Machine-learning estimates, not calculations

With ML-r2SCAN+rVV10, we obtain for Ga4GeO8(20-1) deposited on Sb2Te3(0001) a work of separation W_sep of 0.3 J/m². Calculations on Sr2Ru3O10(100) deposited on V3Si(111) with ML-r2SCAN+rVV10 yield a work of separation W_sep of 3.7 J/m². Calculations on V6Si5(010) deposited on SrV2O6(001) with ML-r2SCAN+rVV10 (remark: this method failed a lab check: work of separation) yield a work of separation W_sep of 1.8 J/m². With ML-r2SCAN+rVV10, we obtain for Pnma CaSnO3(100) on Fm-3m Mg2Si(110) a work of separation W_sep of 1.9 J/m². Calculations on Pt3Te4(0001) deposited on Pr2O2Te(101) with ML-r2SCAN+rVV10 (remark: this method failed a lab check: work of separation) yield a work of separation W_sep of 0.6 J/m². With ML-r2SCAN+rVV10, we obtain for Fm-3m La(100) on Fm-3m MgS(100) (remark: this method failed a lab check: work of separation) a work of separation W_sep of 1.2 J/m². With ML-r2SCAN+rVV10, we obtain for Pbca PdSe2(001) on P63/mmc InGaO3(11-20) a work of separation W_sep of 0.6 J/m². With ML-r2SCAN+rVV10, we obtain for Pm-3m CoAl(110) on Fm-3m KI(110) (remark: this method failed a lab check: work of separation) a work of separation W_sep of 0.4 J/m².